Machine-learning estimates, not calculations

According to ML-estimated r2SCAN+rVV10, NbIr$_{3}$(110) covered by Rh(100) has a work per unit area to separate the interface into two free surfaces of 5.65 J/m².
At the ML-estimated r2SCAN+rVV10 level, P-421m BaS3(001) on Pn-3m Ag2O(100) shows a work per unit area to separate the interface into two free surfaces of 1.01 J/m².
According to ML-estimated r2SCAN+rVV10, Bi$_{2}$GeO$_{5}$(100) covered by Cr$_{5}$B$_{3}$(101) (remark: this method failed a lab check: work of separation) has a work per unit area to separate the interface into two free surfaces of 3.45 J/m².
According to ML-estimated r2SCAN+rVV10, WSi$_{2}$(001) covered by RhTe(10$\bar{1}$0) has a work per unit area to separate the interface into two free surfaces of 1.76 J/m².
At the ML-estimated r2SCAN+rVV10 level, I-42m Cu2ZnGeSe4(101) on P-3m1 MgBr2(0001) shows a work per unit area to separate the interface into two free surfaces of 0.16 J/m².
At the ML-estimated r2SCAN+rVV10 level, Pnnm NiSb2(010) on I4/mmm TiAl3(001) shows a work per unit area to separate the interface into two free surfaces of 2.33 J/m².
According to ML-estimated r2SCAN+rVV10, NiSb$_{2}$(010) covered by TiSb$_{2}$(101) has a work per unit area to separate the interface into two free surfaces of 1.24 J/m².
At the ML-estimated r2SCAN+rVV10 level, SnSe$_{2}$(0001) covered by Al(100) (remark: this method failed a lab check: work of separation) shows a work per unit area to separate the interface into two free surfaces of 1.42 J/m².